Estimates for ideal, clean interfaces

Compound; Functional; Work of separation [J/m2]
F4̄3m InP(111)B on P3₁21 Se(101̄0); ML-predicted r²SCAN+rVV10; 0.85
Fd3̄m Bi₂Sn₂O₇(110) on I4̄2d CuGaS₂(110); ML-predicted r²SCAN+rVV10; 0.71